ML estimates for materials that may not exist (not first-principles results).

Crystal  Space group  Case  Functional  Remark  Result
a-Al-Nb-O (cation ratio Al:Nb = 87:13)  -  -  ML-r²SCAN+rVV10  a learned potential made the glass  formation energy -3.2 eV/atom
Mg₇Nb₁₈O₃₆  Pm, #6  -  ML-r2SCAN meta-GGA  -  estimated band gap 0.4 eV
Sr₃USe₃S₃  R-3, #148  -  ML-r²SCAN+rVV10  -  estimated band gap 1.0 eV
Ca₃AlP₃  Pnma, #62  antisite P on the Al sublattice  ML-r²SCAN with HSE06 band edges  further charges may be stable  transition level above valence band (0/-1) 1.3 eV
LaPt₃As(001) surface  I4mm, #107  -  ML-r2SCAN meta-GGA  -  surface energy 1.0 J/m2
GaN  F-43m, #216  Vac_Ga migration, ion charge: 3, path: the easiest  ML-HSE06 on a learned potential's paths  -  migration barrier 2.1 eV
I4/mmm NbGa₃(001)/R-3m RbLaSe₂(10-14) interface  -  -  ML-r²SCAN+rVV10  this method failed a lab check  work of separation 0.9 J/m²
Li₂CuGaAl₂Pt₆N₁₂(010) surface  Pc, #7  -  ML-r2SCAN meta-GGA  -  surface energy 1.7 J/m2
Y₄GeBi₂(101) surface  I-42d, #122  -  ML-r²SCAN+rVV10  -  surface energy 1.1 J/m2
Ge  Fd-3m, #227  Al substitutional  ML-HSE06 hybrid DFT  further charges may be stable  transition level above valence band (0/-1) 0.0 eV
LiMgPdAl(331) surface  F-43m, #216  -  an ML model of the study of adsorption in HSE06+D4 (starting from r²SCAN's structures)  -  adsorption energy of O by HSE06+D4 -1.7 eV
La₈Mn₈CdNi₇P₁₆  Cm, #8  -  ML-r2SCAN meta-GGA  -  resistivity at 300 K 154 μΩ cm
Rb₂TlP₂O₇  P-42₁m, #113  -  ML-r2SCAN meta-GGA  -  hole mass 5 m_e
Cmce BaSiN₂(010)/R-3c GdAlO₃(10-14) interface  -  -  ML-r²SCAN+rVV10  this method failed a lab check  work of separation 0.6 J/m²
BiInHf₂O₈  P2, #3  -  ML-HSE06 hybrid DFT  -  estimated band gap 3.0 eV
ZnMn₂SiO₄  Cm, #8  -  ML-r²SCAN+U and HSE06  -  electronic permittivity 4.1
CuPdO2  Cmme  -  ML-r²SCAN+U  -  electronic permittivity 8
Pr₂TaAsO₈  C2, #5  -  ML-r²SCAN, quasi-harmonic to first order  -  mean linear thermal expansion at 300 K by r2SCAN 9 10⁻⁶/K
Mg2Cd6GeBi4S15  P2  at 300 K  ML-r²SCAN+rVV10  -  isotopically pure lattice thermal conductivity 1.0 W/(m K)
MnAlZnAsS₂  Imm2, #44  -  ML-r²SCAN+rVV10  -  formation energy -0.8 eV/atom
bilayer Ti3Se2  -  -  ML-r²SCAN+rVV10  this method failed a lab check  work of separation 0.46 J/m²
amorphous tantalum lanthanum silicon oxide (Ta₀.₅₁La₀.₃₈Si₀.₁₁O₂.₀₆₅)  -  -  ML-HSE06 hybrid DFT  a learned potential made the glass  estimated gap with tail states 5.0 eV
Sc₁₀Mn₄Al₅Pd₈O₃  I4/mmm, #139  -  ML-PBEsol with spin–orbit coupling  -  resistivity at 300 K 88 μΩ cm
amorphous Si57Hf22Ti21 oxynitride with 67% N  -  -  ML-r2SCAN meta-GGA  a learned potential made the glass  static dielectric constant 15
CaLa2HfO6  P21/c  -  ML-r2SCAN meta-GGA  without LO-TO splitting  highest zone-center phonon 664 cm-1
amorphous silicon yttrium boron aluminum oxide (Si₀.₅₈Y₀.₃₁B₀.₀₈Al₀.₀₃O₁.₇₉)  -  -  ML-r²SCAN with HSE06's shift  a learned potential made the glass; this method failed a lab check  estimated Tauc gap 6.5 eV
AlSBr(11-20) surface  R3m, #160  -  ML-r²SCAN+rVV10  -  ionization potential 6.9 eV
Ag  Fm-3m, #225  dilute Zr impurity  ML-r2SCAN meta-GGA  -  heat of solution from its element 0.4 eV
F-43m YNiSb(110) on Pmc21 AlGaN2(100) [wurtzite (11-20)]  -  -  ML-r²SCAN+rVV10  this method failed a lab check  work of separation 1.7 J/m²
BaBe₂In₄GeSe₇S₄  P2₁, #4  -  ML-r²SCAN and HSE06  -  static dielectric constant 11
Ba₂Sc₂Te₅  C2/m, #12  antisite Ba on the Te sublattice, in the growth environment that most promotes this defect  ML-r²SCAN with HSE06 band edges  further charges may be stable  formation energy with Fermi level in mid gap 2.3 eV
brannerite PuTi₂O₆  -  -  ML-r²SCAN+U  -  estimated band gap 1.6 eV